Estimated by a model fitted to DFT

## P6<sub>3</sub>/mmc Pt<sub>2</sub>Si<sub>3</sub>(0001) deposited on P-3m1 Co<sub>2</sub>AlSi<sub>2</sub>(11-20)
surrogate r²SCAN+rVV10 results
interfacial work of separation: 2.73 J m⁻²

## K(110) on a MgF<sub>2</sub>(100) (rutile type) substrate
surrogate r²SCAN+rVV10 results
remark: this method failed a lab check: a work of adhesion's change between two substrates
interfacial work of separation: 0.39 J m⁻²

## Cmcm Nb2B3(010) on Pnma SrZnO2(100)
surrogate r²SCAN+rVV10 results
remark: this method failed a lab check: work of separation
interfacial work of separation: 1.92 J m⁻²

## Pm-3m Ti<sub>3</sub>AlN(111) deposited on P4/mmm TiAlN<sub>2</sub>(001) [rock salt (100)]
surrogate r²SCAN+rVV10 results
interfacial work of separation: 2.97 J m⁻²